Predictions of a model fitted to DFT for possibly hypothetical materials

Calculations on LaNd4Y3O14 (space group R-3) with ML-r2SCAN yield a Tr(κL)/3 of the isotopically pure material at 300 K (BTE, r2SCAN functional) of 3.2 W/m-K.
Calculations on thiospinel magnesium thiochromite (temperature: 300) with ML-r2SCAN yield a Tr(κL)/3 of the isotopically pure material at 300 K (BTE, r2SCAN functional) of 22 W/m-K.
Calculations on MgHgCd2S4 (space group I-42m) (at 300 K) with ML-r2SCAN+rVV10 yield a κ_lat without phonon-isotope scattering of 2.1 W/m-K.
With ML-r2SCAN, we obtain for Ba3SrSb2O9 (space group P-3m1) (temperature: 300) a Tr(κL)/3 of the isotopically pure material at 300 K (BTE, r2SCAN functional) of 1.9 W/m-K.
Calculations on As2O3 (space group Pbcm) (temperature: 300) with ML-r2SCAN+rVV10 yield a Tr(κL)/3 of the isotopically pure material at 300 K (BTE, r2SCAN functional) of 2.1 W/m-K.
With ML-r2SCAN+rVV10, we obtain for K2ThCl8 (space group P-3m1) (at 300 K) a κ_lat without phonon-isotope scattering of 0.5 W/m-K.
With ML-r2SCAN+rVV10, we obtain for KAuS (space group C2/m) a Tr(κL)/3 of the isotopically pure material at 300 K (BTE, r2SCAN functional) of 1.4 W/m-K.
Calculations on Be2AlO2N (space group Cmc2_1) with ML-r2SCAN yield a Tr(κL)/3 of the isotopically pure material at 300 K (BTE, r2SCAN functional) of 78 W/m-K.
With ML-r2SCAN, we obtain for V6Rh7Bi7 (space group P1) (temperature: 300) a Tr(κL)/3 of the isotopically pure material at 300 K (BTE, r2SCAN functional) of 4 W/m-K.
With ML-r2SCAN, we obtain for CaNiO2 (space group R-3m) a Tr(κL)/3 of the isotopically pure material at 300 K (BTE, r2SCAN functional) of 14 W/m-K.
With ML-r2SCAN+rVV10, we obtain for LiAlPbSe4 (space group I-4) a Tr(κL)/3 of the isotopically pure material at 300 K (BTE, r2SCAN functional) of 2.6 W/m-K.
With ML-r2SCAN, we obtain for Sc2Be6C4O (space group P21/m) (at 300 K) a κ_lat without phonon-isotope scattering of 18 W/m-K.